# Properties predicted by machine learning for known or invented materials

ML-r2SCAN+rVV10 run on C10H10Br2Cu2O2 in C2 finished: effective mass of a hole (m*_h) = 7 m0
ML-r2SCAN+rVV10, averaged at 300 K run on FeSiO₂(AsO₄) in P2₁2₁2₁, orthorhombic finished: average effective mass of holes = 11 m0
ML-r2SCAN+rVV10 run on ScRhCl6 in C2 finished: effective mass of a hole (m*_h) = 3.1 m0
ML-r2SCAN+rVV10 run on Tc₂O₇ (technetium heptoxide) in Pbca, orthorhombic finished: effective mass of a hole (m*_h) = 7 m0
ML-r2SCAN+rVV10 run on Pt₂TiO₆ in F222, orthorhombic finished: effective mass of a hole (m*_h) = 2.9 m0
ML-r2SCAN+rVV10 run on Pb2YPaS6 in R3 finished: effective mass of a hole (m*_h) = 1.5 m0
ML-DFT-r2SCAN run on Cs8Ga5H15 in Fd-3 finished: effective mass of a hole (m*_h) = 9 m0
ML-r2SCAN+rVV10 run on PbAl₂S₂Br₆ in C2/m, monoclinic finished: effective mass of a hole (m*_h) = 2.3 m0
ML-r2SCAN+rVV10 run on KBi₄O₆I in P6/mmm, hexagonal finished: effective mass of a hole (m*_h) = 1.3 m0
ML-r2SCAN+U run on BaCo₄RuO₇ in Fm3̄m, cubic finished: effective mass of a hole (m*_h) = 3 m0
ML-r2SCAN+U run on Cs₂KMoOF₅ in I4mm, tetragonal finished: effective mass of a hole (m*_h) = 19 m0
ML-DFT-r2SCAN run on CsRb₃Zn₂Sn₂ in Pm, monoclinic finished: effective mass of a hole (m*_h) = 1.6 m0
ML-r2SCAN+rVV10 run on Na₆Fe(SO₄)₄ in P2₁/c, monoclinic finished: effective mass of a hole (m*_h) = 37 m0
ML-r2SCAN+U run on CsCoInF₆ in P3̄1c, trigonal finished: effective mass of a hole (m*_h) = 38 m0
ML-DFT-r2SCAN run on BaNd₂CdO₅ in Cmce, orthorhombic finished: effective mass of a hole (m*_h) = 1.4 m0
ML-DFT-r2SCAN run on SrNb₂O₃(AsO₄)₂ in R3̄m, rhombohedral finished: effective mass of a hole (m*_h) = 3 m0
ML-DFT-r2SCAN run on Rb₂Ti(ClO₃)₆ in R3̄, rhombohedral finished: effective mass of a hole (m*_h) = 15 m0
ML-r2SCAN+rVV10 run on NaTlZrCl₆ in P2, monoclinic finished: effective mass of a hole (m*_h) = 1.6 m0
ML-r2SCAN+rVV10 run on TlAgZnGeS4 in R3 finished: effective mass of a hole (m*_h) = 1.2 m0
ML-DFT-r2SCAN run on Cs₂GaF₅ in P4/mmm, tetragonal finished: effective mass of a hole (m*_h) = 7 m0
ML-DFT-r2SCAN run on AgCdAlTe₃ in Cc, monoclinic finished: effective mass of a hole (m*_h) = 0.6 m0
ML-r2SCAN+rVV10 run on CsRbZn₂Sb₂ in P1̄, triclinic finished: effective mass of a hole (m*_h) = 0.4 m0
ML-DFT-r2SCAN run on ScSiNbO₆ in P4₂nm, tetragonal finished: effective mass of a hole (m*_h) = 1.9 m0
ML-HSE06 with spin-orbit coupling where it matters, averaged at 300 K, over all directions run on PtAg₂GeS₄ in I4̄2m, tetragonal finished: direction-averaged hole mass from HSE06 = 0.9 m0